Neural-network predictions for real and hypothetical materials (not first-principles results):

## Y4Sc8Ga2Ni9Rh in C2/c
ML-r2SCAN results
states at Fermi level: 0.72 per eV per atom

## YVS4 in I41/amd
ML-r2SCAN results
highest phonon frequency: 523 cm-1

## Y6ZnTe5 in C2/m
ML-r2SCAN+rVV10 results
volume: 28.5 Å³ per atom

## SrAgScTe3 in Cmcm
ML-r2SCANh results
predicted least direct gap: 1.37 eV

## ZnIr6Al in P4/mmm
ML-r2SCAN results
spin polarisation of current: 4 %

## CsYAl2Sb2Te2 in P-3m1
ML-r2SCAN results
bulk over shear modulus: 1.67

## IrPdPb6 in C2/m
ML-r2SCAN results
interband ε2 (1 eV): 48.6

## Na3In3Sb2S21N6 in Cm
ML-r2SCAN results
strongest infrared line's intensity: 1300 km/mol

## NaLaMg3H13Ru2 in P2/c
ML-r2SCAN + spin-orbit coupling results
conduction spin splitting: 0.0 meV

## Fr2Tl3F5 in C2/m, at 300 K
ML-r2SCAN results
heat capacity weighted anharmonic linewidth percent of frequency: 7.90

## Pb2CdNpO6 in C2/m
ML-r2SCAN results
hole density of states mass: 19.0 m_e

## KEuSe2 in R-3m
ML-r2SCAN+rVV10 results
rms Fermi velocity: 1.53 ×10⁵ m/s